## Mg-La-Ir compound Mg$_{2}$La$_{3}$Ir$_{2}$ (No. 12)
ML-r2SCAN results
intraband plasma frequency: 2.82 eV

## CaAlO(RhO3) (Ccc2), (110) surface
ML-r2SCAN results
γ$_{surf}$: 1.46 J m⁻²

## MoC(10$\bar{1}$1) [P$\bar{6}$m2]/AlF$_{3}$(0001) [R$\bar{3}$c]
ML-r²SCAN+rVV10 results
remark: this method failed a lab check
ideal work of separation: 1.04 J m⁻²

## Al(110)/ML BiOCl
ML-r²SCAN+rVV10 with HSE06 band edges results
remark: this method failed a lab check
Schottky barrier to the conduction band: -0.41 eV